formula & symmetry & method & electron effective mass [mₑ] \\
\hline
Sr$_2$MnCrO$_6$ (strontium manganese chromium oxide) & P$\bar{1}$, No. 2 & ML-r²SCAN+U & 1.7 \\
Ca3Si2Os2O12 & P-6m2 & ML-HSE06 with spin-orbit coupling where it matters, over all directions & 1.8 \\
caesium telluride & I$\bar{4}$2d, No. 122 & ML-r²SCAN+rVV10 & 0.3 \\
KHg$_4$InGa$_4$Se$_6$S$_6$ & P1, No. 1 & ML-r²SCAN+rVV10 & 0.19 \\
Na$_6$Ac$_3$Te$_4$Br$_{20}$ & P$\bar{3}$1m, No. 162 & ML-r²SCAN+rVV10 & 6 \\
Sb$_4$GeO$_8$ & C2/m, No. 12 & ML-HSE06 with spin-orbit coupling where it matters, over all directions & 1.0 \\
Pa$_9$NbS$_{25}$ (protactinium niobium sulfide) & I$\bar{4}$, No. 82 & ML-DFT-r2SCAN & 10 \\
MnScAlO$_4$ (manganese scandium aluminum oxide) & R3m, No. 160 & ML-r²SCAN+U & 0.8 \\
Bi2GaAlO6 & R3 & ML-r²SCAN+U & 0.5 \\
ScTa$_5$O$_{14}$ (scandium tantalum oxide) & C2, No. 5 & ML-DFT-r2SCAN & 1.4 \\
monoclinic strontium chromate & - & ML-DFT-r2SCAN & 9 \\
Ba3La3Co3PoRu2O18 & P21/c & ML-r²SCAN+U & 6 \\
As$_2$H$_{15}$C$_{18}$Br$_3$N & C2, No. 5 & ML-r²SCAN+rVV10 & 5 \\
KEuCu$_2$F$_8$ (potassium europium copper fluoride) & I422, No. 97 & ML-DFT-r2SCAN & 25 \\
Tm$_2$H$_{24}$Se$_{13}$SN$_{16}$ & P$\bar{1}$, No. 2 & ML-r²SCAN+rVV10 & 1.4 \\
Si$_2$As$_2$O$_7$ & C2/m, No. 12 & ML-r²SCAN+U & 1.0 \\